Compound; Symmetry; Case; Functional; Migration barrier [eV]
NAlO3; Pnma, orthorhombic; O vacancy hopping, ion charge: -2, path: the easiest; ML-r2SCAN on a learned potential's paths; 1.06
HfTiN; Pnma, orthorhombic; interstitial N (N_{i}) diffusion, path: the easiest; ML-r2SCAN on a learned potential's paths; 1.69
Sr2MnAs2; Ibam, orthorhombic; interstitial As (As_{i}) diffusion, path: the easiest; ML-r2SCAN+rVV10 on a learned potential's paths; 0.64
Cu3TaTeSe3; R3m, rhombohedral; Cu vacancy hopping, ion charge: 1, path: the easiest; ML-r2SCAN on a learned potential's paths; 1.04
zinc aluminate (ZnAl2O4); Fd-3m, cubic; interstitial Zn (Zn_{i}) diffusion, ion charge: 2, path: the easiest; ML-r2SCAN on a learned potential's paths; 0.30
Re3Si; P42/n; Re migration by the interstitial mechanism, path: the easiest; ML-r2SCAN on a learned potential's paths; 0.86
Mg4Al3; P6/mmm, hexagonal; Mg vacancy hopping, path: the easiest; ML-r2SCAN on a learned potential's paths; 0.49
Rh; Im-3m; Rh migration by the vacancy mechanism, path: the easiest; ML-r2SCAN on a learned potential's paths; 1.75
LaAg2Al3; P6/mmm, hexagonal; La vacancy hopping, path: the easiest; ML-r2SCAN+rVV10 on a learned potential's paths; 2.80
magnesium germanium phosphide (MgGeP2); I-42d, tetragonal; Mg vacancy hopping, ion charge: 2, path: the easiest; ML-HSE06 on a learned potential's paths; 0.64
AgCuScTe2Se; Cmcm, orthorhombic; interstitial Cu (Cu_{i}) diffusion, ion charge: 1, path: the easiest; ML-HSE06 on a learned potential's paths; 0.24
AlFe6As3P10; P21, monoclinic; interstitial As (As_{i}) diffusion, ion charge: 3, path: the easiest; ML-r2SCAN on a learned potential's paths; 0.88
aluminum orthovanadate (AlVO4); P63mc, hexagonal; O vacancy hopping, ion charge: -2, path: the easiest; ML-r2SCAN on a learned potential's paths; 1.08
NaBr·H2O; Cmcm, orthorhombic; interstitial Na (Na_{i}) diffusion, ion charge: 1, path: the easiest; ML-r2SCAN on a learned potential's paths; 0.21
ZnCO3; P4122; C migration by the interstitial mechanism, charge: 2, path: the easiest; ML-r2SCAN on a learned potential's paths; 0.64
ZrSc2TiN4; R-3m; N migration by the vacancy mechanism, path: the easiest; ML-r2SCAN on a learned potential's paths; 3.42
vanadium(II) phosphate (V3(PO4)2); Cmce, orthorhombic; P vacancy hopping, ion charge: 3, path: the easiest; ML-r2SCAN on a learned potential's paths; 2.25
ZnAl3; C2221, orthorhombic; interstitial Al (Al_{i}) diffusion, path: the easiest; ML-r2SCAN on a learned potential's paths; 0.14
LaGaWO6; R3, rhombohedral; O vacancy hopping, ion charge: -2, path: the easiest; ML-r2SCAN on a learned potential's paths; 0.79
CaTi2O4; P21/c; Ca migration by the vacancy mechanism, charge: 2, path: the easiest; ML-r2SCAN+U on a learned potential's paths; 1.45
HgMgTe2; P-4m2, tetragonal; interstitial Mg (Mg_{i}) diffusion, ion charge: 2, path: the easiest; ML-HSE06 on a learned potential's paths; 0.62
Bi2SnO5; Pnma; O migration by the vacancy mechanism, charge: -2, path: the easiest; ML-r2SCAN on a learned potential's paths; 0.52
Zn2CrPd5; Pn-3m, cubic; interstitial Pd (Pd_{i}) diffusion, path: the easiest; ML-r2SCAN on a learned potential's paths; 0.27
Zr5Si3; P63/mcm, hexagonal; Zr vacancy hopping, path: the easiest; ML-r2SCAN on a learned potential's paths; 1.71